# Machine-learning estimates for possibly hypothetical materials (not simulated directly)

Cs2Ni3Te4 in Fmmm was studied in ML-r²SCAN + spin-orbit coupling, where its CB spin splitting equals 0 meV.

CsBaNbS4 in P2_1/m was studied in ML-r²SCAN+rVV10, where its estimated minimum vertical gap between the valence and conduction bands equals 2.7 eV.